Estimated by a model fitted to DFT

## Al3Sc(111) on TaN-ended TaN(0001) (ε-TaN structure)
surrogate r2SCAN+rVV10 results
remark: this method has passed no lab check, and failed one on pairs that react
work of separation: 2.68 J/m²

## CuAu(101) on SrO(110) (rock salt structure)
surrogate r2SCAN+rVV10 results
remark: this method failed a lab check: a work of adhesion's change between two substrates
work of separation: 1.16 J/m²

## Fm3̄m Ag (110) on top of I4/m Ti₄O₅ (100)
surrogate r2SCAN+rVV10 results
work of separation: 1.52 J/m²

## Al (001)/ZnAl₂O₄ (001) (spinel structure)
surrogate r2SCAN+rVV10 results
remark: this method failed a lab check: a work of adhesion's change between two substrates
work of separation: 1.26 J/m²

## Pm3̄m VIr₃ (100) on top of Pbca ZnAs (010)
surrogate r2SCAN+rVV10 results
remark: this method failed a lab check: work of separation
work of separation: 3.02 J/m²

## I4/mcm Pt3Ge(112) on Pna21 MgGeN2(010)
surrogate r2SCAN+rVV10 results
remark: this method failed a lab check: work of separation
work of separation: 2.29 J/m²

## P4/mmm Ba₂Nb₅O₉ (001) on top of Pm3̄m CsPbF₃ (100)
surrogate r2SCAN+rVV10 results
remark: this method failed a lab check: work of separation
work of separation: 1.19 J/m²

## Pm3̄n Nb₃Au (100) on top of I4/mmm Pt₂Si (101)
surrogate r2SCAN+rVV10 results
work of separation: 3.87 J/m²

## Fd3̄m ZrMo₂ (111) on top of Pnma BaCl₂ (001)
surrogate r2SCAN+rVV10 results
remark: this method failed a lab check: work of separation
work of separation: 0.9 J/m²

## Pmmn Cu₃Al (021) on top of Cmcm ScSi (001)
surrogate r2SCAN+rVV10 results
work of separation: 2.41 J/m²

## I-4 ZnIn2Te4(100) on P-4m2 InGaAs2(100) [zincblende (110)]
surrogate r2SCAN+rVV10 results
work of separation: 0.53 J/m²

## P4/mmm CoPt (001) on top of P6₃/mmc Hf (101̄0)
surrogate r2SCAN+rVV10 results
work of separation: 5.34 J/m²

## P-4m2 Si3Ge(112) [diamond structure (110)] on P42/mnm MgF2(100)
surrogate r2SCAN+rVV10 results
work of separation: 0.36 J/m²

## I4mm BaSrTi₂O₆ (110) [perovskite (100)] on top of C2/c NdB₃O₆ (101̄)
surrogate r2SCAN+rVV10 results
work of separation: 1.28 J/m²

## P4/mmm TaRu (101) on top of P6/mmm ThIr₅ (101̄0)
surrogate r2SCAN+rVV10 results
work of separation: 5.13 J/m²

## Pnma TcP₃ (100) on top of C2/m MnPS₃ (001)
surrogate r2SCAN+rVV10 results
work of separation: 0.33 J/m²

## Sb (0001)/LaPO₄ (001) (monazite structure)
surrogate r2SCAN+rVV10 results
remark: this method failed a lab check: a work of adhesion's change between two substrates
work of separation: 0.32 J/m²

## Ni (111)/B-ended TiB₂ (0001) (aluminium diboride structure)
surrogate r2SCAN+rVV10 results
remark: this method has passed no lab check, and failed one on pairs that react
work of separation: 5.3 J/m²

## Fm3̄m CoSi₂ (111) on top of R3̄c Zr₃O (0001)
surrogate r2SCAN+rVV10 results
work of separation: 4.12 J/m²

## P4/nmm TmOI (001) on top of Cmc2₁ Rb₂Se₃ (010)
surrogate r2SCAN+rVV10 results
work of separation: 0.29 J/m²

## K (110)/Re-ended ReB₂ (0001) (rhenium diboride structure)
surrogate r2SCAN+rVV10 results
remark: this method has passed no lab check, and failed one on pairs that react
work of separation: 1.1 J/m²

## Im-3m Fe(110) on Fm-3m Li2Te(110)
surrogate r2SCAN+rVV10 results
remark: this method failed a lab check: work of separation
work of separation: 1.1 J/m²

## Fd-3m ScNi2(111) on Fm-3m Au(111)
surrogate r2SCAN+rVV10 results
work of separation: 3.48 J/m²

## Pm3̄m PrCd (110) on top of Pmmn Cu₃Sn (100)
surrogate r2SCAN+rVV10 results
work of separation: 2.14 J/m²